Properties predicted by machine learning for possibly hypothetical materials

ML-r2SCAN with HSE06 band edges run on ordered Hf₀.₂₅Zr₀.₅Ti₂.₂₅S₂O₄ (space group P3m1), H interstitial defect, at the defect's most favorable μ limit (remark: further charges may be stable) finished: formation energy at the VBM for charge state 0 = 1.3 eV